Estimates, from a fitted model

# ML-estimated bulk modulus K [GPa]; ML-estimated coefficient of linear thermal expansion [ppm/K]; ML-estimated heat conductivity [W/(m K)]
Cr2SnO4 = 129 6.3 3.60
Ba2Ca2Cu3ZnO8 = 101 13.8 1.64
YGeCl = 57 17.8 9.4
Nb2PbC = 165 8.7 25.2
Sm0.99Lu0.01 = 37.5 12.4 8.4
orthorhombic Ge2PbO6 [Pnma] = 190 5.8 9.4
Na3CaF5 = 49.3 27.7 4.95
monoclinic Fe6I7 [C2/m] = 20.7 22.2 1.53
Y0.01Yb0.99B2 = 178 8.8 25.5
Nb3Se3.4Te0.6 = 83 11.4 1.61
La2AlMoClO7 = 87 10.0 2.35
tetragonal Fe1.02Te0.94Se0.06 [P4/nmm] = 31.3 16.4 3.14
Ga0.05Mn0.95 = 129 18.6 5.8
Mo0.48W0.52S2 = 55 7.3 77
CaMg2Al2N4 = 133 8.6 4.45
Mg2OF2 = 120 12.3 17.7